At the ML-DFT-r2SCAN level, Ir7Fe9 (Pm-3m) shows a Debye temperature from the mean lattice vibrational frequency of 336 K.